Surrogate-model predictions

[ML-predicted HSE06] Hf0.5Zr0.5O2 in hafnia's polar orthorhombic form, with Hf and Zr in alternate (001) planes, single Ca atom replacing Hf and one Be atom in place of a host Hf atom side by side: binding energy (positive if they attract) (Be_Hf(0) + Ca_Hf(-2) → Be_Hf–Ca_Hf(-2)) = 1.28 eV
[ML-predicted HSE06] cubic Y2O3, substitutional Y on the O site directly beside one C atom in place of a host Y atom: binding energy associated with C_Y(+1) + Y_O(+5) → C_Y–Y_O(+6) = 1.74 eV
[ML-HSE06] sapphire (Al2O3), Ba replacing an Al atom next to a Ge atom occupying an Al site: complex binding energy for total charge -4 = -0.49 eV
[ML-estimated HSE06] rhombohedral LaAlO3, Re on La's site next to interstitial Mn: binding energy (positive if they attract) (Re_La(-1) + Mn_i(-1) → Re_La–Mn_i(-2)) = 1.98 eV
[estimated HSE06] wurtzite GaN, Al_Ga-Cu_Ga pair: binding energy (positive if they attract) (Fermi level at mid-gap) = 0.03 eV
[ML-estimated HSE06] monoclinic ZrO2, P on O's site next to interstitial O: binding energy (positive if they attract) (between neutral defects) = 2.93 eV
[surrogate HSE06] InGaZnO4 (space group P2/m), nearest-neighbour configuration of Mg at a site normally held by Zn and Sr at a site normally held by Zn, an ordered alloy: defect-pair binding energy for Mg_Zn(0) + Sr_Zn(+2) → Mg_Zn–Sr_Zn(+2) = 0.04 eV
[ML-HSE06] diamond, sulfur in place of one carbon atom beside platinum in place of one carbon atom: binding energy for all-neutral constituents = 4.78 eV
[estimated HSE06 hybrid DFT] molybdenite (molybdenum(IV) sulfide) (space group P63/mmc), complex of interstitial vanadium and a S-on-Mo antisite: complex binding energy for p-type limit, E_F = E_v (isolated defects minus complex) = 1.25 eV
[ML-estimated HSE06] hafnon, HfSiO4, Al on the Hf site next to a La atom occupying a Si site: E_B (neutral) = 1.97 eV
[ML-HSE06] 4H-SiC (space group P63mc), first-neighbour pair formed by substitutional Ge on the C site and the S_C substitutional defect: charge-conserving binding energy for Ge_C(0) + S_C(0) → Ge_C–S_C(0) = -0.09 eV
[ML-predicted HSE06] cubic In2O3, Li_In substitution next to S at an O site: pair binding energy at total charge +5 = 5.58 eV